Rough figures, taken from calculations and perturbed at random

approximate DFT-HSE06 run on 2H-MoS2, Cl-Ti pair (Cl_S–Ti_Mo) finished: binding energy for Fermi energy at the valence band edge (isolated defects minus complex) = 0.77 eV
approximate DFT-HSE06 run on baddeleyite-type HfO2, F-H pair (F_O–H_i) finished: binding energy for neutral defects (isolated defects minus complex) = 2.77 eV
approximate DFT-HSE06 run on wurtzite GaN, P-F pair (P_N–F_i) (remark: F_i can rearrange into a lower defect) finished: binding energy for neutral defects (isolated defects minus complex) = 0.96 eV
approximate DFT-HSE06 run on B1 MgO, N-Ti pair (N_O–Ti_Mg) finished: binding energy for Fermi energy at mid-gap (isolated defects minus complex) = 1.9 eV
approximate DFT-HSE06 run on quartz (SiO2) in P3221, F-F pair (F_O–F_O) finished: binding energy for F_O[+1] + F_O[+1] → (F_O-F_O)[+2] (isolated defects minus complex) = -1.03 eV
approximate DFT-HSE06 run on 2H-WSe2 in P63/mmc, tungsten divacancy (v_W–v_W) (remark: v_W–v_W(-3) may not be converged) finished: binding energy for v_W[-2] + v_W[-1] → (v_W-v_W)[-3] (isolated defects minus complex) = 1.45 eV
approximate DFT-HSE06 run on monoclinic InGaZnO4 in P2/m, Sn-H pair (Sn_Ga–H_i), long-range-ordered alloy finished: binding energy for Fermi energy at mid-gap (isolated defects minus complex) = -0.26 eV
approximate DFT-HSE06 run on beta-Si3N4 in P63/m, B-C pair (B_Si–C_N) finished: binding energy for B_Si[0] + C_N[+1] + h⁺ → (B_Si-C_N)[+2] (isolated defects minus complex) = 1.39 eV
approximate DFT-HSE06 run on alpha-Al2O3 in R-3c, Si on Al's site next to Y on Al's site finished: binding energy for neutral defects (isolated defects minus complex) = 0.33 eV
approximate DFT-HSE06 run on diamond cubic Si in Fd-3m, Te on Si's site next to interstitial Cl finished: binding energy for Te_Si[0] + Cl_i[+1] → (Te_Si-Cl_i)[+1] (isolated defects minus complex) = 1.05 eV
approximate DFT-HSE06 run on zinc-blende Si0.5Ge0.5, As-H pair (As_Si–H_i), long-range-ordered alloy (remark: As_Si–H_i(0) can rearrange into a lower defect; As_Si–H_i can rearrange into a lower defect) finished: binding energy for As_Si[+1] + H_i[-1] → (As_Si-H_i)[0] (isolated defects minus complex) = 0.37 eV
approximate DFT-HSE06 run on alpha-SnO in P4/nmm, vacancy of Sn next to a vacancy of Sn (remark: the host may rearrange around v_Sn–v_Sn(-2)) finished: binding energy for v_Sn[-2] + v_Sn[-2] + 2 h⁺ → (v_Sn-v_Sn)[-2] (isolated defects minus complex) = 0.23 eV
approximate DFT-HSE06 run on orthorhombic Si2N2O in Cmc21, O-vacancy pair (O_N–v_N) (remark: v_N can rearrange into a lower defect) finished: binding energy for O_N[0] + v_N[-1] → (O_N-v_N)[-1] (isolated defects minus complex) = 1.23 eV
approximate DFT-HSE06 run on monoclinic Ga2O3, Fe-Si pair (Fe_Ga–Si_Ga) finished: binding energy for neutral defects (isolated defects minus complex) = 1.21 eV
approximate DFT-HSE06 run on bixbyite In2O3 in Ia-3, N on O's site next to Ti on In's site finished: binding energy for Fermi energy at mid-gap (isolated defects minus complex) = 0.5 eV
approximate DFT-HSE06 run on CuAu-I ordered InGaAs2 in P-4m2, Te on As's site next to Te on As's site, an ordered alloy finished: binding energy for Fermi energy at the conduction band edge (isolated defects minus complex) = -0.2 eV
approximate DFT-HSE06 run on ZB GaAs, Be-Ga pair (Be_Ga–Ga_As) finished: binding energy for Fermi energy at the conduction band edge (isolated defects minus complex) = -0.85 eV
approximate DFT-HSE06 run on zircon (ZrSiO4), H-H pair (H_i–H_i) finished: binding energy for neutral defects (isolated defects minus complex) = 3.12 eV
approximate DFT-HSE06 run on 2H-WS2 in P63/mmc, N on S's site next to a vacancy of W finished: binding energy for neutral defects (isolated defects minus complex) = -0.11 eV
approximate DFT-HSE06 run on wurtzite AlN, B-B pair (B_Al–B_Al) finished: binding energy for B_Al[0] + B_Al[+1] → (B_Al-B_Al)[+1] (isolated defects minus complex) = 0.61 eV
approximate DFT-HSE06 run on zinc-blende AlAs in F-43m, vacancy-H pair (v_As–H_i) finished: binding energy for v_As[0] + H_i[-1] → (v_As-H_i)[-1] (isolated defects minus complex) = 1.44 eV
approximate DFT-HSE06 run on zinc-blende CdTe, Na-H pair (Na_Cd–H_i) finished: binding energy for neutral defects (isolated defects minus complex) = 2.16 eV
approximate DFT-HSE06 run on zinc-blende SiC, carbon–silicon divacancy (v_C–v_Si) (remark: v_Si can rearrange into a lower defect) finished: binding energy for neutral defects (isolated defects minus complex) = 4.05 eV
approximate DFT-HSE06 run on rutile SnO2 in P42/mnm, Al on Sn's site next to a vacancy of O finished: binding energy for Al_Sn[0] + v_O[+2] → (Al_Sn-v_O)[+2] (isolated defects minus complex) = 0.48 eV